tetragonal MgCoRh4Sn2 (P4/mmm, No. 123) | ML-r²SCAN | atomization energy per atom with SOC 4.62 eV atom⁻¹
monoclinic YHf2TaC4 (P2/m, No. 10) | ML-r²SCAN | atomization energy per atom with SOC 7.54 eV atom⁻¹
monoclinic Ca2Mn2Co (C2/m, No. 12) | ML-r²SCAN | atomization energy per atom with SOC 2.98 eV atom⁻¹
tetragonal Ba2CrTe2F2 (P-4m2, No. 115) | ML-r2SCAN+rVV10 | atomization energy per atom with SOC 4.61 eV atom⁻¹